Approximate values: calculated results with some random noise added.

Here the energy of segregation from the germanium interior to the interface for C replacing Ge or Si at the interface between Ge and the Si(111) substrate (areal density 1.95 × 10¹⁴ cm⁻²) is given by approximate r2SCAN as about -0.20 eV.
Method: approximate r2SCAN; property: segregation energy from bulk Si₀.₇₅Ge₀.₂₅; structure: Te in place of Ge or Si at the interface of Si on Si0.75Ge0.25(001) (1.66×10¹⁴ per cm²) (remark: the alloy is an ordered stand-in); value: about 0.0 eV.
The approximate HSE06 functional places the energy of segregation from the silicon interior to the interface for the Na interstitial at the interface between Si₀.₇₅Ge₀.₂₅ and the Si(110) substrate (areal density 1.19 × 10¹⁴ cm⁻²) (remark: the alloy is an ordered stand-in) at -0.16 eV.
The segregation energy from bulk In₀.₅Al₀.₅As obtained with approximate r2SCAN for substitutional Zn on the Al or In site at the In₀.₅Al₀.₅As/InP(001) heterointerface (areal density 0.72 × 10¹⁴ cm⁻²) is -0.07 eV.
